Predictions of a model fitted to DFT for possibly hypothetical materials (not simulated directly):

With ML-r2SCAN+rVV10, we obtain for the (1-10) surface of CaAg2H6 (P-1) (from the bulk band edges) a valence band maximum below the vacuum level of 4.96 eV.

With ML-r2SCAN+rVV10 with HSE06 band edges, we obtain for single-layer Bi$_2$Se$_3$ on a NiSi$_2$(111) electrode (remark: this method failed a lab check) a φ$_{Bn}$ of -0.78 eV.

Calculations on Hf2Ta2O7 (I4mm) with ML-HSE06 yield a predicted band gap E$_g$ of 0.69 eV.

Calculations on K$_2$GeF$_6$ (P2$_1$/c) with ML-r2SCAN yield a B$_0$ of 22.6 GPa.